Calculated results with some random noise added

A complex of Sc substituting for Al and a single Ti atom replacing Al at nearest-neighbour separation in wurtzite AlN was studied in approximate HSE06, where its complex binding energy with E_F at mid-gap equals -0.19 eV.